Rough figures, taken from calculations and perturbed at random

According to approximate HSE06, the Sc_Hf-Sr_Hf pair in polar orthorhombic HfO2 has a binding energy (Fermi level at mid-gap) of -0.58 eV.
According to approximate r2SCAN, Cl interstitial, q = -1 in bulk hexagonal BN has a rate-limiting migration barrier (within the (0 0 1) plane) of 0.42 eV.
At the approximate HSE06 level, the nearest-neighbour pair of Nb on the Ti sublattice and the Ti monovacancy in tetragonal SrTiO3 [I4/mcm] (remark: sensitive to the host's soft mode; the perfect host can distort, which the reference lacks; the host may rearrange around Nb_Ti–v_Ti(0); Nb_Ti–v_Ti can rearrange into a lower defect; the host may rearrange around v_Ti(0); v_Ti can rearrange into a lower defect) shows a neutral-state association energy of 1.58 eV.
At the approximate HSE06 level, Al on Y's site next to Ca on Y's site in bixbyite Y2O3 (remark: the host may rearrange around Al_Y–Ca_Y(+1)) shows a complex binding energy, Al_Y(+2) + Ca_Y(-1) → Al_Y–Ca_Y(+1) of 0.91 eV.
At the approximate HSE06 level, La_int^+3 in zircon, ZrSiO4 (remark: In r2SCAN a form with the displaced host atom further from the guest, or the host further rearranged, lies up to 0.2 eV below the lowest compact form) shows a migration enthalpy (along [0 0 1]) of 2.25 eV.
At the approximate HSE06 level, the C_Si-Sn_Si complex in α-quartz SiO2 shows an equilibrium binding energy at mid-gap of 0.61 eV.
At the approximate HSE06 level, a beryllium vacancy paired with a V_Be vacancy in wurtzite BeO (remark: v_Be–v_Be(+2) can rearrange into a lower defect; v_Be–v_Be can rearrange into a lower defect) shows a binding energy (attraction positive) for v_Be(+1) + v_Be(+1) → v_Be–v_Be(+2) of -0.19 eV.
According to approximate HSE06, the In monovacancy directly beside H at an interstitial site in InGaZnO4 [P2/m] (an ordered alloy) has a charge-conserving binding energy for v_In(-3) + H_i(+1) → v_In–H_i(-2) of 2.2 eV.
According to approximate HSE06, Ga_Ti with a neighbouring V_Ti in the -5 charge state in TiO2 (rutile) (remark: The guest and the vacancy have formal charges of one sign, so they may repel, and be kept together only by the definition) has a rate-limiting migration barrier (within the (0 0 1) plane) of 0.92 eV.
According to approximate HSE06, the nearest-neighbour pair of a vacant N site and a single Al vacancy in wurtzite AlN (remark: v_Al can rearrange into a lower defect) has a binding energy associated with v_Al(+1) + v_N(+1) → v_Al–v_N(+2) of 3.1 eV.
At the approximate HSE06 level, the Mg_Hf-Y_Zr complex in Hf0.5Zr0.5O2 in hafnia's polar orthorhombic form, with Hf and Zr in alternate (001) planes shows a binding energy (positive if they attract) (Mg_Hf(-2) + Y_Zr(-1) → Mg_Hf–Y_Zr(-3)) of 0.15 eV.
At the approximate HSE06 level, a complex of C substituting for Ga and a F atom at an interstitial site in wurtzite GaN (remark: C_Ga–F_i can rearrange into a lower defect; F_i can rearrange into a lower defect) shows a binding energy (Fermi level at mid-gap) of 1.51 eV.
According to approximate r2SCAN, interstitial H atoms carrying total charge +1 in ZnSe (zinc-blende) has a migration barrier (in all three dimensions) of 0.84 eV.
At the approximate HSE06 level, a vacancy on the carbon site paired with a hydrogen interstitial in diamond shows a stabilization energy of the pair in v_C(0) + H_i(0) → v_C–H_i(0) of 5.88 eV.
According to approximate HSE06, a complex of Sb in place of one Si atom and Sb at a Si site in diamond cubic Si [Fd-3m] has a binding energy (Fermi level at the valence band's top) of -0.47 eV.
At the approximate HSE06 level, the nearest-neighbour pair of Ge occupying one Zr site and N on the O sublattice in monoclinic ZrO2 [P21/c] shows a -1/-3 charge-state transition energy above the VBM of 3.92 eV.